Surrogate-model predictions

## tetragonal TaMoN(001) deposited on TiSi₂(001) (Cmcm)
estimated r2SCAN+rVV10 results
work per unit area to separate the interface into two free surfaces: 1.8 J/m2

## I-4 ZnIn2Se4(100) on P4/nmm CaHBr(001)
estimated r2SCAN+rVV10 results
work per unit area to separate the interface into two free surfaces: 0.1 J/m2